A fitted model's guesses for materials that may not exist:

Task: estimate the ML-r2SCAN result for CrCo₂ (P6/mmm, #191).
Answer: volume dependence of the magnetic moment, ∂ln m/∂ln V 1.86

Task: estimate the ML-r²SCAN+U+rVV10 result for Cs₂Tl₃Co₅Ag₅Cl₂₀ (P1, #1).
Answer: volume dependence of the magnetic moment, ∂ln m/∂ln V 0.02